# Predictions of a model fitted to DFT for real and hypothetical materials (not first-principles results)

ML-DFT-r2SCAN gives C<sub>26</sub>H<sub>30</sub>N<sub>12</sub>O<sub>8</sub> in P-1 (at T = 300 K) a phonon thermal conductivity parallel to c of 1.90 W/mK.
ML-DFT-r2SCAN predicts that Mg3SeO6 in R3 (at 300 K) has a phonon thermal conductivity parallel to c of 13.8 W/mK.
ML-DFT-r2SCAN gives CaNi<sub>2</sub>O<sub>15</sub>S<sub>6</sub> in Pbcn (at T = 300 K) a phonon thermal conductivity parallel to c of 1.40 W/mK.
ML-r2SCAN+rVV10 gives Al<sub>2</sub>HgSe<sub>4</sub> in I-4 (at T = 300 K) a phonon thermal conductivity parallel to c of 2.12 W/mK.
ML-r2SCAN+rVV10 predicts that C<sub>9</sub>H<sub>18</sub>S<sub>2</sub>Te in P2<sub>1</sub> (at T = 300 K) has a phonon thermal conductivity parallel to c of 0.97 W/mK.
ML-DFT-r2SCAN predicts that AgInMn<sub>2</sub>Se<sub>4</sub> in I-42m (at T = 300 K) has a phonon thermal conductivity parallel to c of 1.38 W/mK.
ML-r2SCAN+rVV10 predicts that Cu<sub>2</sub>HfO<sub>3</sub> in P4/nmm (at T = 300 K) has a phonon thermal conductivity parallel to c of 2.28 W/mK.
ML-DFT-r2SCAN gives Tl3Ta3O6(BO3)2 in P-62m (at 300 K) a phonon thermal conductivity parallel to c of 1.48 W/mK.